ML estimates for known or invented materials (not simulated directly)

[ML-r²SCAN+rVV10] amorphous Si50Se26Ti24 (remark: a learned potential made the glass): formation energy = -0.36 eV/atom
[ML-r²SCAN+rVV10] orthorhombic BiK3SSe2 (Cmmm, #65): hole mass = 1.67 m_e
[ML-r2SCAN meta-GGA] Sc6ReWC7 (P-3m1), (0001) surface: work function = 3.46 eV
[ML-r²SCAN with HSE06 band edges] orthorhombic Ga5P3Se3 (Pmm2, #25), Ga-site Ni, in the growth that favours it most (remark: further charges may be stable): formation energy with Fermi level in mid gap = 0.92 eV
[ML-r2SCAN meta-GGA] orthorhombic BO3Sc (Pnma, #62), pair of B_Sc and Sc_B antisite defects, charge: 0: energy to exchange two nearby atoms = 4.05 eV
[an ML model of a dielectric-dependent hybrid with spin–orbit coupling] KNbO3/BaSnO3 heterojunction on a (001) SrTiO3 substrate (remark: this method failed a lab check): electron barrier from the first layer into the second = 0.39 eV
[ML-r2SCAN meta-GGA] Cr15Ga16Ag4Ru5 (Pm): energy of formation = -0.11 eV/atom
[ML-r²SCANh] La3InPo6 (Cmc21): energy of formation = -1.33 eV/atom